Surrogate-model predictions

{"formula": "rutile titania", "sg": "P4_2/mnm", "case": "C_{i}-Co_{i} complex", "xc": "estimated DFT-HSE06", "complex binding energy for Fermi level at the host's own trapped hole's level (energy cost of separating the pair) [eV]": -0.3}
{"formula": "beta-Si3N4", "sg": "P63/m", "case": "Ge on Si's site next to In on Si's site", "xc": "ML-estimated DFT-HSE06", "complex binding energy for Ge_{Si}^0 + In_{Si}^0 ⇌ (Ge_{Si}-In_{Si})^0 (energy cost of separating the pair) [eV]": -0.02}
{"formula": "wurtzite zinc(II) oxide", "case": "P_{O}-Li_{i} complex", "xc": "estimated DFT-HSE06", "remark": "shallow levels aren't counted", "(2+/4+) CTL above the VBM [eV]": 0.03}
{"formula": "zinc-blende indium(III) phosphide", "sg": "F-43m", "case": "W_{In}-C_{i} complex", "xc": "estimated DFT-HSE06", "remark": "shallow levels aren't counted", "(0/+) CTL above the VBM [eV]": 1.03}